Estimated by a model fitted to DFT

[estimated r2SCAN+rVV10] trigonal silicon nitride (10-10) grown on BST50(100) [perovskite (110)]: work of separation per unit area = 2.4 J m⁻²
[estimated r2SCAN+rVV10] TmAu(110) grown on zinc germanium nitride (010) (remark: this method failed a lab check: work of separation): work of separation per unit area = 2.5 J m⁻²
[estimated r2SCAN+rVV10] Pm-3m NbIr3(111) on P63/mmc Dy(0001): work of separation per unit area = 4.2 J m⁻²
[estimated r2SCAN+rVV10] barium oxide (110) (rock salt structure)–copper(111) interface (remark: this method failed a lab check: a work of adhesion's change between two substrates): interface separation energy = 1.1 J m⁻²
[estimated r2SCAN+rVV10] α-W(100) grown on zirconium(0001): work of separation per unit area = 5.3 J m⁻²
[estimated r2SCAN+rVV10] terbium arsenate (110) grown on hexagonal gallium nitride (10-10): work of separation per unit area = 1.1 J m⁻²
[estimated r2SCAN+rVV10] niobium(110) grown on zinc pyrovanadate (110) (remark: this method failed a lab check: work of separation): work of separation per unit area = 2.9 J m⁻²
[estimated r2SCAN+rVV10] FeAl₃Si₂(110) grown on iridium(100): work of separation per unit area = 5.3 J m⁻²
[estimated r2SCAN+rVV10] C2/m Ni3Sn4(20-1) on Pnma MoO3(100) (remark: this method failed a lab check: work of separation): work of separation per unit area = 0.8 J m⁻²
[estimated r2SCAN+rVV10] TaRu(110) grown on calcium hydride chloride (001) (remark: this method failed a lab check: work of separation): work of separation per unit area = 0.5 J m⁻²
[estimated r2SCAN+rVV10] C2/m Ta2Te3(20-1) on Fm-3m Rh2P(111): work of separation per unit area = 1 J m⁻²
[estimated r2SCAN+rVV10] lanthanum monosulfide (100) grown on barium zincate (01-12) (remark: this method failed a lab check: work of separation): work of separation per unit area = 1.4 J m⁻²